Neither calculated nor measured, every value below is a machine-learned model's estimate of what the named method would find. Some random noise has been added.

System: a platinum interstitial defect paired with nitrogen at the silicon position (Ptᵢ–N_Si) in zinc-blende Si₀.₅Ge₀.₅ (ordered alloy structure); functional: ML-predicted DFT-HSE06; binding energy (positive if they attract) (between neutral defects): 1.25 eV.
Modelling the complex formed by Nb in an interstitial position and H in an interstitial position in zinc-blende SiGe (#216, ordered alloy structure) with ML-predicted DFT-HSE06, one finds that the association energy for neutral defects (isolated defects minus complex) is about 1.4 eV.
Estimated interstitial binding energy (relative to the existing neutral cluster and a distant neutral interstitial, positive if bound) for the defect in diamond cubic Si (Fd-3m) made by adding an extra O atom between lattice sites to a vacancy decorated with three N on adjacent substitutional sites (ML-predicted DFT-HSE06): 0.8 eV.
As for the defect in diamond cubic Si (Fd-3m) made by adding an extra Mo atom between lattice sites to a vacancy decorated with four S on adjacent substitutional sites, the sequential binding energy (energy with which the preformed neutral cluster holds one further neutral interstitial) with ML-predicted DFT-HSE06 comes out at about 0.3 eV.
We consider the defect in α-Ge made by adding one Na atom in an interstitial position to the N3V cluster (remark: all defects neutral), for which the ML-predicted DFT-HSE06 interstitial trapping energy is 3.16 eV.
Within the ML-predicted DFT-HSE06 approximation, the stepwise interstitial binding energy for a vacant site bordered by three As in substitutional positions in elemental silicon-I with the Cl_i defect attached (remark: all defects neutral) takes the value about 2.77 eV.
Applied to the vacancy-centred C3InV cluster in diamond cubic Si, ML-predicted DFT-HSE06 gives the total complex binding energy (summed formation energies of the neutral constituents minus that of the neutral cluster) as about 3.0 eV.
The ML-predicted DFT-HSE06 data give the binding energy of the complex (neutral pair from neutral constituents, isolated defects minus complex) for an Ag–Ta defect pair (AgSi–TaSi) in zinc blende Si$_{0.5}$Ge$_{0.5}$ (atomically ordered alloy) as 1.4 eV.
For a system consisting of a single Ag interstitial bound to a vacancy decorated with three Mg on adjacent substitutional sites in diamond-cubic germanium (Fd-3m), the ML-predicted DFT-HSE06 interstitial detachment energy (cost of moving the added interstitial far from the cluster, all species neutral) is 2.7 eV.
For the magnesium–ruthenium complex (Mg_Si–Ru_i) in zincblende SiGe (ordered arrangement of the alloy atoms), the pairing energy for neutral pair from neutral constituents (energy released on pairing) at the ML-predicted DFT-HSE06 level of theory is about 2.17 eV.
